Estimates from a network trained on simulations for real and hypothetical materials (not first-principles results)

Ta3Ru4Ge (space group Pmmm) was studied in ML-r2SCAN, where its cohesion energy calculated with SO coupling equals 6.7 eV per atom. Within ML-r2SCAN, intermetallic KMgAu4Sn2 (space group No. 166) is found to have a cohesion energy calculated with SO coupling of 3.2 eV per atom.